SrO2 (001)/tetragonal AgSbF6 (001) interface | ML-r²SCAN+rVV10 (remark: this method failed a lab check) | work of separation 0.49 J/m²
SrMg2Sb2 (0001)/Sr2PdO3 (001) interface | ML-r²SCAN+rVV10 (remark: this method failed a lab check) | work of separation 1.02 J/m²
InSe (0001) (P63/mmc)/InGaO3 (0001) interface | ML-r²SCAN+rVV10 (remark: this method failed a lab check) | work of separation 0.26 J/m²
Sc3InN (100)/tetragonal GeO2 (110) interface | ML-r²SCAN+rVV10 (remark: this method failed a lab check) | work of separation 2.83 J/m²
NdSb (100)/Nb2B3 (111) interface, fit 2 | ML-r²SCAN+rVV10 (remark: this method failed a lab check) | work of separation 1.77 J/m²
CsBr (110)/Pd (111) interface | ML-r²SCAN+rVV10 (remark: this method failed a lab check) | work of separation 0.83 J/m²
ThCu2P2 (10-11)/BaSnO3 (100) interface, fit 3 | ML-r²SCAN+rVV10 (remark: this method failed a lab check) | work of separation 1.74 J/m²
TbAs (100)/HfS2 (0001) interface | ML-r²SCAN+rVV10 (remark: this method failed a lab check) | work of separation 0.50 J/m²
Nb2O5 (001)/LiF (100) interface | ML-r²SCAN+rVV10 (remark: this method failed a lab check) | work of separation 0.46 J/m²
WC (10-10)/AgTcO4 (001) interface, fit 2 | ML-r²SCAN+rVV10 (remark: this method failed a lab check) | work of separation 1.23 J/m²
Ag (111)/NaBr (100) interface | ML-r²SCAN+rVV10 (remark: this method failed a lab check) | work of separation 0.41 J/m²
Pd (100)/TaO2 (101) interface, fit 2 | ML-r²SCAN+rVV10 (remark: this method failed a lab check) | work of separation 2.94 J/m²
P3121 AlPO4(0001) on Pnma GeS(001) | ML-r²SCAN+rVV10 (remark: this method failed a lab check) | work of separation 0.79 J/m²
TiAl3 (001)/MgTiO3 (0001) interface | ML-r²SCAN+rVV10 (remark: this method failed a lab check) | work of separation 1.36 J/m²
Pnnm NiSb2(101) on Cmcm NiB(010) | ML-r²SCAN+rVV10 (remark: this method failed a lab check) | work of separation 1.70 J/m²
P6/mmm HfB2(11-20) on I-42d ZnCN2(100) | ML-r²SCAN+rVV10 (remark: this method failed a lab check) | work of separation 1.86 J/m²
P63/mmc K3As(0001) on R-3c LaCuO3(10-14) | ML-r²SCAN+rVV10 (remark: this method failed a lab check) | work of separation 1.56 J/m²
rhombohedral GeTe (11-20)/Ba2OTe (001) interface | ML-r²SCAN+rVV10 (remark: this method failed a lab check) | work of separation 0.36 J/m²
Nb3Te4 (10-10)/Ru (10-11) interface | ML-r²SCAN+rVV10 (remark: this method failed a lab check) | work of separation 2.52 J/m²
F-43m YNiSb(100) on Fm-3m Li3Sb(100), fit 3 | ML-r²SCAN+rVV10 (remark: this method failed a lab check) | work of separation 1.55 J/m²
WSi2 (110)/TaON (100) interface | ML-r²SCAN+rVV10 (remark: this method failed a lab check) | work of separation 1.76 J/m²
Fm-3m NaBr(100) on R-3m Cs2O(0001), fit 2 | ML-r²SCAN+rVV10 (remark: this method failed a lab check) | work of separation 0.14 J/m²
tetragonal HfO2 (100)/tetragonal GeO2 (101) interface | ML-r²SCAN+rVV10 (remark: this method failed a lab check) | work of separation 1.60 J/m²
GaS (0001)/Mo2B (101) interface | ML-r²SCAN+rVV10 (remark: this method failed a lab check) | work of separation 1.20 J/m²